Estimated by a model fitted to DFT

With estimated hybrid DFT (HSE06), we obtain for sodium at the gallium position neighboring a gallium monovacancy in wurtzite GaN an association energy (isolated defects minus complex) for (Na_{Ga}–V_{Ga})′′ formed from Na_{Ga}′′ + V_{Ga}^× of 0.69 eV.